ML-r2SCAN predicts that monoclinic Fr₂CsBr₃Cl₃ (space group C2/c, no. 15) has a ΔE_f of -1.49 eV per atom. ML-r2SCAN predicts that LuTiTaN4 (space group Cmc21) has a predicted band gap of 0.06 eV. ML-r2SCAN with HSE06 band edges predicts that the 4H-SiC(000-1)–La₃Se₄ interface (remark: this method failed a lab check) has an n-type barrier height of 2.32 eV. ML-r2SCAN predicts that P as a dilute alloying solute in cubic tantalum (space group Im-3m, no. 229) has a dissolution energy from the elemental solute of -0.73 eV.